Approximate values from a learned model for possibly hypothetical materials

crystal & symmetry & theory & heat of formation [eV per atom] \\
\hline
W$_{2}$ReRh$_{3}$ & P2$_{1}$/m, monoclinic & ML-DFT-r2SCAN & -0.17 \\
W$_{7}$Fe$_{12}$Ga$_{6}$ & R-3m, rhombohedral & ML-DFT-r2SCAN & 0.05 \\